Machine-learning estimates, not calculations

Compound  Functional  Remark  Work of separation [J/m²]
Pm-3m TiRe(110) on Pnma MgB4(100)  ML-predicted r2SCAN+rVV10  this method failed a lab check: work of separation  3.47
NiAl(110) bonded to rutile-type OsO2(110)  ML-predicted r2SCAN+rVV10  this method has passed no lab check, and failed one on pairs that react  2.54
Pna21 ZnGeN2(100) on Pm-3m KMgF3(100)  ML-predicted r2SCAN+rVV10  -  0.87
I41md NbAs(103) on C2/c Ta2O5(110)  ML-predicted r2SCAN+rVV10  this method failed a lab check: work of separation  0.76
P-3m1 ZrTe2(0001) on Pmn21 AgCd2GaS4(010)  ML-predicted r2SCAN+rVV10  this method failed a lab check: work of separation  0.36
Ce(111) bonded to Zr-terminated orthorhombic perovskite-type CaZrO3(010)  ML-predicted r2SCAN+rVV10  this method failed a lab check: a work of adhesion's change between two substrates  1.75
tetragonal ZrO2(100) on top of cubic In2O3(110)  ML-predicted r2SCAN+rVV10  -  2.91
Fm-3m Pt(110) on R-3m RbNdS2(10-11)  ML-predicted r2SCAN+rVV10  this method failed a lab check: work of separation  1.38